Estimated by a model fitted to DFT

compound; method; work of separation [J m⁻²]
Fm-3m Ir(110) on Fd-3m LaNi2(110); estimated r²SCAN+rVV10; 4.5
orthorhombic ZrGe2(001) deposited on fcc Au(110); estimated r²SCAN+rVV10; 2.2
TiSi2(001) [Fddd] deposited on fcc Cu(100); estimated r²SCAN+rVV10; 3.1
B2 VTc(110) deposited on orthorhombic Fe3Al2Si4(010); estimated r²SCAN+rVV10; 3.8